Properties predicted by machine learning for possibly hypothetical materials (not simulated directly).

ML-r2SCAN with HSE06 band edges predicts that selenium-site nitrogen in Mg1 Se2 (Pa-3, #205) (remark: further charges may be stable) has a transition level above valence band (0/-1) of 0.57 eV. ML-HSE06 hybrid DFT predicts that F on S's site in Cu2ZnGeS4 (Pmn21) (remark: further charges may be stable) has a transition level above valence band (0/-1) of 1.02 eV. ML-r2SCAN with HSE06 band edges predicts that strontium-site lithium in O3 Sr2 Zn1 (Pnma, #62) (remark: further charges may be stable) has a transition level above valence band (0/-1) of 0.91 eV. ML-r2SCAN+rVV10 with HSE06 band edges gives yttrium-site lanthanum in Au3 Bi4 Y3 (I-43d, #220) (remark: further charges may be stable) a transition level above valence band (0/-1) of 0.95 eV. ML-HSE06 hybrid DFT predicts that oxygen-site sulfur in Cs8 N22 O2 (Pc, #7) (remark: further charges may be stable) has a transition level above valence band (0/-1) of 3.79 eV. ML-r2SCAN with HSE06 band edges predicts that lanthanum-site calcium in lanthanum(III) oxide (P-3m1, #164) (remark: further charges may be stable) has a transition level above valence band (0/-1) of 0.79 eV. ML-HSE06 hybrid DFT gives sulfur-site arsenic in In1 Li1 S4 Zn2 (I-42m, #121) (remark: further charges may be stable) a transition level above valence band (0/-1) of 1.51 eV. ML-HSE06 hybrid DFT predicts that antisite copper on the scandium sublattice in Cu3 Sb4 Sc3 (I-43d, #220) (remark: further charges may be stable) has a transition level above valence band (0/-1) of 0.00 eV.